| compound | space group | functional | bulk modulus [GPa] |
|---|---|---|---|
| Cr3 In1 | I4/mmm, tetragonal | ML-r²SCAN | 94 |
| Ba3 O20 Si4 Te1 Zn6 | C2/m, monoclinic | ML-r²SCAN | 106 |
| Al1 As3 Ba3 Bi1 Cs3 | P1, triclinic | ML-r2SCAN+rVV10 | 19.1 |
| Sr5Tm3Be6AlSi5 | P-1 | ML-r2SCAN+rVV10 | 54 |
| Pd3Hg4 | P-42m | ML-r²SCAN | 103 |
| Au1 Cd2 Sb1 Te4 | P-42_1c, tetragonal | ML-r2SCAN+rVV10 | 41.2 |
| F6 N2 O2 Ti1 | P-3m1, trigonal | ML-r2SCAN+rVV10 | 20.2 |
| Cl3 Fr1 Hg1 | P-42_1m, tetragonal | ML-r2SCAN+rVV10 | 22.9 |
| Cr3Ga5Co3Rh | I222 | ML-PBEsol | 187 |
| Br4 Rb2 Si1 | P2_1/m, monoclinic | ML-r²SCAN | 10.0 |
| Ba2 I4 Pb2 Se1 Te2 | Cm, monoclinic | ML-r2SCAN+D4 | 18.6 |
| Ba3 Ga4 Y1 | P4/mmm, tetragonal | ML-r²SCAN | 33.4 |
| CH8N10 | P-1, triclinic | ML-r²SCAN | 14.9 |
| Be1 Ge1 La1 Ru2 | I4mm, tetragonal | ML-r²SCAN | 117 |
| Ni15 Sn4 V1 | C2/m, monoclinic | ML-r²SCAN | 196 |
| Bi1 P1 Sb1 Zn1 | R3m, rhombohedral | ML-r2SCAN+rVV10 | 53 |